Surrogate-model predictions

crystal, theory, remark, work of separation [J/m²]
Fd-3m HfMo2(100) on Im-3m Li(100), ML-estimated r2SCAN+rVV10, -, 2.24
MoB(001) on CuCrO2(1-102), ML-estimated r2SCAN+rVV10, this method failed a lab check: work of separation, 2.33
ZrNi3(10-11) on Na2HgO2(110), ML-estimated r2SCAN+rVV10, this method failed a lab check: work of separation, 2.91
Cr3C2(001) on tetragonal BaTiO3(110), ML-estimated r2SCAN+rVV10, this method failed a lab check: work of separation, 2.22
NbSi2(0001) on InAs(111)A, ML-estimated r2SCAN+rVV10, this method failed a lab check: work of separation, 1.69
LuIr2(100) on hexagonal GaN(11-20), ML-estimated r2SCAN+rVV10, this method failed a lab check: work of separation, 2.79
V3Ge(110) on LaCuO3(10-14), ML-estimated r2SCAN+rVV10, -, 6.16
WB(001) on PtSe2(0001), ML-estimated r2SCAN+rVV10, -, 1.17
B-terminated aluminium diboride-structured AlB2(0001) covered by Cu(111), ML-estimated r2SCAN+rVV10, "this method has passed no lab check, and failed one on pairs that react", 3.16
Mg(10-10) on Sn(101), ML-estimated r2SCAN+rVV10, -, 1.33
Pm-3m TlCl(110) on P63mc ZnO(11-20), ML-estimated r2SCAN+rVV10, -, 0.62
RbHoS2(10-14) on As2Se3(010), ML-estimated r2SCAN+rVV10, -, 0.34